Estimated by a model fitted to DFT

ML-r2SCAN gives Ge in interstitial configuration in the +4 charge state in fluorite CaF2 a migration barrier of 2.32 eV.
surrogate r2SCAN gives substitutional Ru on the Ni sublattice diffusing with a Ni vacancy in fcc Ni an energy barrier for diffusion (excluding formation) of 1.5 eV.
ML-predicted r2SCAN predicts that Ba migration by the interstitial mechanism in In2O3 in Ia-3 (bixbyite, charge +2) has a hopping barrier for long-range diffusion of 2.02 eV.
ML-r2SCAN predicts that Co atom at an interstitial site in charge state +3 in Sc2O3 in Ia-3 (bixbyite) has a migration barrier of 1.94 eV.
estimated r2SCAN predicts that substitutional Mn on the Si sublattice diffusing with a Si vacancy in the +2 charge state in Si in Fd-3m (diamond-cubic) has a migration enthalpy of 1.42 eV.
ML-estimated r2SCAN gives substitutional Ti on the Be sublattice diffusing with a Be vacancy, q = 0 in BeO (wurtzite) a diffusion barrier of 2.28 eV.
estimated HSE06 predicts that Zr migration by the interstitial mechanism in GaN in P63mc (wurtzite, charge +4) has a migration barrier of 1.71 eV.
estimated r2SCAN predicts that Pd(i)^0 in orthorhombic YF3 has an energy barrier for diffusion (excluding formation) of 0.8 eV.
surrogate HSE06 gives Cu migration by the interstitial mechanism in CdTe in F-43m (zinc-blende, charge 0) a migration energy of 0.38 eV.
ML-r2SCAN gives interstitial Mn atoms in charge state +1 in Y2O3 (bixbyite) a migration energy of 0.8 eV.
estimated HSE06 gives Cr interstitial carrying total charge 0 in ZnSe in F-43m (zinc-blende) a migration energy of 0.67 eV.
ML-estimated HSE06 gives interstitially diffusing Ta [0] in AlAs (zinc-blende) a migration barrier of 1.92 eV.
estimated r2SCAN gives Ge atom at an interstitial site in the +4 charge state in LiTaO3 (rhombohedral) a migration barrier of 2.6 eV.
surrogate r2SCAN gives the +1 state of As_i in SiC (4H) a migration barrier of 2.35 eV.
ML-estimated r2SCAN predicts that the I interstitial in charge state +1 in Si3N4 in P63/m (β-phase) has a migration barrier of 0.37 eV.
ML-estimated r2SCAN gives Sn in interstitial configuration carrying total charge 0 in WSe2 (bulk 2H) a kinetic barrier to long-range diffusion of 1.37 eV.
estimated r2SCAN gives the O interstitial with charge 0 in zinc-blende GaAs a migration barrier of 1.96 eV.
ML-predicted r2SCAN predicts that mobile interstitial Hf in the +1 charge state in germanium has a diffusion barrier of 1.67 eV.
ML-r2SCAN predicts that the interstitial In atom in the +1 charge state in SnO in P4/nmm (tetragonal) has an activation energy for migration of 0.74 eV.
surrogate r2SCAN gives the +1 state of Br interstitial in Cu2O (cuprite) an energy barrier for diffusion (excluding formation) of 0.41 eV.
ML-estimated r2SCAN predicts that Mg in interstitial configuration [+2] in ZrO2 (tetragonal) has a migration enthalpy of 2.05 eV.
surrogate r2SCAN predicts that I_O bound to a nearest-neighbour O vacancy [+1] in Ga2O3 (β-phase) has a migration enthalpy of 3.74 eV.
estimated r²SCAN gives vanadium hopping between interstitial positions in zinc-blende ZnTe in F-43m, no. 216 (neutral) a migration barrier of 0.68 eV.
ML-estimated HSE06 predicts that diffusing Ge interstitials [+4] in GaP in F-43m (zinc-blende) has a diffusion barrier of 1.93 eV.